Learned estimates of DFT results for real and hypothetical materials:

When a film of amorphous Si₀.₇Ge₀.₃O₂ on single-layer WSe₂ is calculated with ML-r2SCAN with hybrid band edges (remark: a learned potential made the glass; this method failed a lab check), the CBO (Si₀.₇Ge₀.₃O₂ minus WSe₂) is 1.5 eV.
We ran ML-r2SCAN with hybrid band edges on a film of amorphous Si₀.₈Ga₀.₂O₁.₉ on Ga₂AsSb (remark: a learned potential made the glass; this method failed a lab check) and found that its CBO (Si₀.₈Ga₀.₂O₁.₉ minus Ga₂AsSb) is 3.2 eV.
We ran ML-r2SCAN with hybrid band edges on a film of amorphous Ta₀.₈Nd₀.₂S₂.₃ on 4H-SiC (remark: a learned potential made the glass; this method failed a lab check; 4f levels left out) and found that its CBO (Ta₀.₈Nd₀.₂S₂.₃ minus 4H-SiC) is 0.3 eV.
When a film of amorphous Dy₂O₃ on single-layer WSe₂ is calculated with ML-r2SCAN with hybrid band edges (remark: a learned potential made the glass; this method failed a lab check; 4f levels left out), the CBO (Dy₂O₃ minus WSe₂) is 2.5 eV.
We ran ML-r2SCAN with hybrid band edges on amorphous Ti0.9B0.1O1.95 on GaN (remark: a learned potential made the glass; this method failed a lab check) and found that its CBO (Ti₀.₉B₀.₁O₁.₉₅ minus GaN) is 0.7 eV.
When a film of amorphous MgO₀.₈₆N₀.₁ on 4H-SiC is calculated with ML-r2SCAN with hybrid band edges (remark: a learned potential made the glass; this method failed a lab check), the CBO (Mg₁O₀.₈₆N₀.₁ minus 4H-SiC) is -0.8 eV.
When a film of amorphous BHoSe₃ on 4H-SiC is calculated with ML-r2SCAN with hybrid band edges (remark: a learned potential made the glass; this method failed a lab check; 4f levels left out), the CBO (BHoSe₃ minus 4H-SiC) is 0.7 eV.
We ran ML-r2SCAN with hybrid band edges on a film of amorphous Nb₀.₉Sc₀.₁O₂.₄ on single-layer WSe₂ (remark: a learned potential made the glass; this method failed a lab check) and found that its CBO (Nb₀.₉Sc₀.₁O₂.₄ minus WSe₂) is -0.4 eV.